| crystal | theory | remark | work of separation [J/m²] |
|---|---|---|---|
| NbGe2Br2 bilayer (space group No. 12) | ML-r2SCAN+rVV10 | this method failed a lab check | 0.263 |
| FeC2N2S2 homobilayer | ML-r2SCAN+rVV10 | this method failed a lab check | 0.217 |
| Ti5P2S4 homobilayer | ML-r2SCAN+rVV10 | this method failed a lab check | 0.396 |
| Ni2BiTe2 homobilayer | ML-r2SCAN+rVV10 | this method failed a lab check | 0.443 |
| MgGa2O4 homobilayer | ML-r2SCAN+rVV10 | this method failed a lab check | 0.416 |
| bilayer V2NiS6 | ML-r2SCAN+rVV10 | this method failed a lab check | 0.356 |
| MgMoTeO6 homobilayer | ML-r2SCAN+rVV10 | this method failed a lab check | 0.513 |
| ZrSe homobilayer | ML-r2SCAN+rVV10 | this method failed a lab check | 0.483 |
| AgIO3 homobilayer | ML-r2SCAN+rVV10 | this method failed a lab check | 0.739 |
| bilayer CrAsS3 | ML-r2SCAN+rVV10 | this method failed a lab check | 0.292 |
| Bi2Te3 homobilayer | ML-r2SCAN+rVV10 | this method failed a lab check | 0.301 |
| TaCoTe2 homobilayer | ML-r2SCAN+rVV10 | this method failed a lab check | 0.372 |
| bilayer KC3H3Cl3 | ML-r2SCAN+rVV10 | this method failed a lab check | 0.189 |
| bilayer ScAgP2Se6 | ML-r2SCAN+rVV10 | this method failed a lab check | 0.253 |
| YGaI homobilayer | ML-r2SCAN+rVV10 | this method failed a lab check | 0.236 |
| ThSe2I2 homobilayer | ML-r2SCAN+rVV10 | this method failed a lab check | 0.209 |
| TaHgTe3 homobilayer | ML-r2SCAN+rVV10 | this method failed a lab check | 0.346 |
| bilayer TaSe2 | ML-r2SCAN+rVV10 | this method failed a lab check | 0.359 |
| CuSiP2Se6 homobilayer | ML-r2SCAN+rVV10 | this method failed a lab check | 0.268 |
| bilayer MoCu2Se4 | ML-r2SCAN+rVV10 | this method failed a lab check | 0.316 |
| bilayer Sb2AgSe4 | ML-r2SCAN+rVV10 | this method failed a lab check | 0.379 |
| bilayer CrSeBr | ML-r2SCAN+rVV10 | this method failed a lab check | 0.242 |
| CuTe2Cl homobilayer | ML-r2SCAN+rVV10 | this method failed a lab check | 0.329 |
| bilayer KF(H2O)2 | ML-r2SCAN+rVV10 | this method failed a lab check | 0.563 |